Machine-learning estimates.

According to ML-r2SCAN with HSE06 band edges, ZrNi2Ga on diamond(111) (remark: this method failed a lab check) has an n-type Schottky barrier height of 4.11 eV.
At the ML-r2SCAN with HSE06 band edges level, K replacing Pa in PaTlO3 [Fd-3m, no. 227] (in the growth that favours it most) (remark: further charges may be stable) shows a defect formation energy with EF halfway between the VBM and CBM of 1.71 eV.
At the ML-r²SCAN level, Sr2PoBr2 [P-3m1, no. 164] shows a r2SCAN electronic dielectric constant of 4.08.
At the ML-DD-RSH-CAM level, Y replacing Cd in CdHgSeS [R3m, no. 160] (remark: further charges may be stable) shows an E(1+/0) - E_VBM of 0.92 eV.
At the ML-r2SCAN and r2SCAN+rVV10 level, ZrSnSe3 [Pnma] shows a static relative permittivity of 25.5.
At the ML-r²SCAN level, Sn2ScLa9 [P4/mmm, no. 123] shows a heat of formation of -0.32 eV per atom.
According to ML-r²SCAN, Au5AgCuMnTiHf [P-3m1, no. 164] has a shear modulus of elasticity of 28.0 GPa.
According to ML-r2SCAN with HSE06 band edges, a Zn vacancy in Zn4CaS5 [P3m1, no. 156] (in the growth that favours it most) (remark: further charges may be stable) has a defect formation energy with EF halfway between the VBM and CBM of 0.75 eV.
At the ML-r2SCAN+rVV10 level, BL RhS2 (remark: this method failed a lab check) shows a W_sep of 0.611 J m⁻².
At the ML-r2SCAN+rVV10 level, a VRh3(111) [Pm-3m]/AlN(10-10) [P63mc] junction, lattice match 2 (remark: this method failed a lab check) shows an ideal work of separation of 2.95 J m⁻².
At the ML-HSE level, Li replacing Mg in InMg2PN4 [Pmn21, no. 31] (remark: further charges may be stable) shows an E(1+/0) - E_VBM of 0.01 eV.
According to ML-r²SCAN, ordered GeSe0.5S1.5 [Cmc21, no. 36] has a r2SCAN electronic dielectric constant of 5.45.
At the ML-r2SCAN+rVV10 with HSE06 band edges level, the AuZn(110) [Pm-3m]/Ba2TiO4(010) [P21/c] contact (remark: this method failed a lab check) shows an n-type Schottky barrier height of 2.99 eV.
According to ML-r2SCAN+rVV10 with HSE06 band edges, the AlN(10-10) [P63mc]/SrTe(100) [Fm-3m] interface has an Ev(AlN) - Ev(SrTe) of -1.72 eV.
At the ML-r2SCAN+rVV10 level, GaTlAlLuO6 [P-1, no. 2] (temperature: 300) shows an isotopically pure average lattice thermal conductivity at 300 K (r2SCAN, BTE) of 4.8 W/m·K.
According to ML-r2SCAN with HSE06 band edges, the H interstitial in GaAl2As3 [F-43m, no. 216] (in the growth that favours it most) (remark: further charges may be stable) has a defect formation energy with EF halfway between the VBM and CBM of 2.02 eV.